# Predictions of a model fitted to DFT for real and hypothetical materials

NpLi3S4 [No. 29] | ML-r²SCAN+rVV10 | CBM effective mass 7.6 m0
FeMn3S4(110) surface [No. 121] | ML-RPBE | DFT-RPBE OOH adsorption energy 3.58 eV
Cu(111)–1L-MoS2 interface | ML-r²SCAN+rVV10 | unrelaxed W_sep 1.00 J/m²
PbZrxSn1−xO3 (x = 0.25)/LaYO3 interface on a (001) PbSnO3 substrate | an ML model of a dielectric-dependent hybrid + SOC (remark: this method failed a lab check) | electron barrier from the first layer into the second layer 2.81 eV
AgPd2Ba [No. 166] | ML-DFT-r2SCAN | shear modulus 26.0 GPa
monoclinic ScTaO4(010) on a cubic Ge(100) substrate | ML-r²SCAN+rVV10 with HSE06 band edges | hole barrier from the film into the substrate -4.40 eV
Ni3Tl3Au3Pd [No. 156] | ML-DFT-HSE06 | estimated VBM–CBM gap 0.00 eV
Sr4AsPBr2 [No. 10] | ML-r²SCAN+rVV10 | shear modulus 21.4 GPa
Mg3TeSe2 [No. 164] | ML-DFT-r2SCAN | formation enthalpy -1.28 eV atom⁻¹
KTaxNb1−xO3 (x = 0.5)/LaAlxSc1−xO3 (x = 0.25) interface on a (001) SrTiO3 substrate | an ML model of a dielectric-dependent hybrid + SOC (remark: this method failed a lab check) | hole barrier from the first layer into the second layer -0.17 eV
melt-quenched amorphous B0.447C0.132N0.421:H (62 at.% H, ρ = 1.651 g/cm³) | ML-r²SCAN+rVV10 (remark: a learned potential made the glass) | ΔEf -0.45 eV atom⁻¹
Cr2Ti2N [No. 187] | ML-DFT-r2SCAN | formation enthalpy -0.64 eV atom⁻¹